Compound	Space group	Case	Theory	Remark	Result
Ti2Fe2CoRhAl2	P1	-	ML-r2SCAN	-	E_f -0.56 eV/atom
P4/mbm V3B2(110) on Fd-3m Bi2Sn2O7(110)	-	-	ML-r²SCAN+rVV10	this method failed a lab check	ideal work of separation 3.45 J m⁻²
MoSe2 monolayer contacted by Pt(111)	-	-	ML-r²SCAN+rVV10	-	Wad (unrelaxed) 1.09 J m⁻²
Sr3NbN3	P4/m	-	ML-r2SCAN	-	me* 1.28 m_e
SrLaSi6	P4/mmm	-	ML-r2SCAN	-	unscreened plasma frequency 4.79 eV
Cs2C6BrN7	P4/mbm	-	ML-r²SCAN+rVV10	-	effective mass (holes) 6.9 m_e
Au2CdSn	P21/m	-	ML-r²SCAN, quasi-harmonic to first order	-	r²SCAN orientation-averaged coefficient of linear thermal expansion at room temperature 19.8 ppm/°C
Pd5Ir4(110) slab	I4/mmm	-	ML-r2SCAN	-	surface energy γ 2.03 J m⁻²
Sn4As4Pb4Se3	R3	-	ML-r2SCAN	-	B0 38.0 GPa
Ta(110) on Ca-ended CaSnO3(010) (orthorhombic perovskite structure)	-	-	ML-r²SCAN+rVV10 with HSE06 band edges	-	n-SBH -0.08 eV
amorphous aluminum silicon scandium oxide (Si/(Al+Si+Sc) = 0.27, Sc/(Al+Si+Sc) = 0.22)	-	-	ML-HSE06	a learned potential made the glass	estimated energy gap including band tails 5.53 eV
TaNi2Ga on AlSb(001)	-	-	ML-r²SCAN with HSE06 band edges	this method failed a lab check	n-SBH 0.96 eV
GeSb4S7	P2_1/m	Ni_Ge	ML-r²SCAN+rVV10 with HSE06 band edges	further charges may be stable	(1+/0) charge transition level above the VBM 0.08 eV
Zn2SnO4(010) [Imma] [spinel (110)] deposited on Mg2Sn(111) [Fm-3m]	-	-	ML-r²SCAN+rVV10	this method failed a lab check	ideal work of separation 2.39 J m⁻²
SnO monolayer contacted by graphite	-	-	ML-r²SCAN+rVV10 with HSE06 band edges	this method failed a lab check	n-SBH 2.38 eV
AlAs/Al0.5625Ga0.4375As0.4375Sb0.5625 interface, coherently strained to (001)-oriented GaAs	-	-	ML-HSE06+SOC	this method failed a lab check	valence band discontinuity ΔEv (positive if higher in AlAs) -1.09 eV
NiZnF4(001) slab	C2/c	-	ML-r2SCAN	-	surface energy γ 0.64 J m⁻²
Pd2HfSb(001) slab	P2_1/c	-	ML-r2SCAN	-	electron work function 4.44 eV
YMg3Sc6Rh4	Cmmm	-	ML-r2SCAN	-	unscreened plasma frequency 2.73 eV
Li2Rh3Al5	I4/m	-	ML-r2SCAN	-	E_f -0.79 eV/atom
ThSO5	C2/c	-	ML-r2SCAN	-	me* 8.8 m_e
Cu(111) on an Al-terminated 211 MAX-structured Ta2AlC(0001) substrate	-	-	ML-r²SCAN+rVV10	this method failed a lab check	ideal work of separation 3.60 J m⁻²
Nd3RuO7(0001) slab	P3	-	ML-r2SCAN	4f levels left out	ionization energy 5.25 eV
Nb3Ta electrode on ZrO2	-	-	ML-r2SCAN	a learned potential made the glass	W_sep (unrelaxed) 3.46 J m⁻²